Machine-learning estimates, not calculations

formula & symmetry & case & method & result \\
\hline
zinc-blende ZnS & F-43m, No. 216 & Cl-Se pair (Cl_{S}–Se_{S}) & surrogate HSE06 & binding energy (positive if they attract) (between neutral defects) 0.02 eV \\
monoclinic HfO2 & - & Al-K pair (Al_{Hf}–K_{i}) & ML-predicted HSE06 & binding energy (positive if they attract) (Fermi level at the host's own trapped hole's level) 0.47 eV \\
bixbyite In2O3 & - & P-Zr pair (P_{O}–Zr_{In}) & surrogate HSE06 & binding energy (positive if they attract) (between neutral defects) 0.9 eV \\
α-quartz SiO2 & - & As-K pair (As_{Si}–K_{i}) & ML-HSE06 & binding energy (positive if they attract) (Fermi level at the valence band's top) -1.13 eV \\
alpha-Al2O3 & R-3c, No. 167 & Cu-Be pair (Cu_{Al}–Be_{i}) & estimated HSE06 & binding energy (positive if they attract) (between neutral defects) 9.28 eV \\
zinc-blende SiGe & - & Al-vacancy pair (Al_{Ge}–v_{Si}), long-range-ordered alloy & ML-HSE06 & binding energy (positive if they attract) (Al_Ge(-1) + v_Si(0) → Al_Ge–v_Si(-1)) 0.74 eV \\
diamond cubic Si & Fd-3m, No. 227 & Cu-Na pair (Cu_{i}–Na_{i}) & ML-HSE06 & binding energy (positive if they attract) (Fermi level at mid-gap) -0.23 eV \\
4H-SiC & - & Be-Cl pair (Be_{C}–Cl_{C}) & ML-HSE06 & binding energy (positive if they attract) (between neutral defects) 4.62 eV \\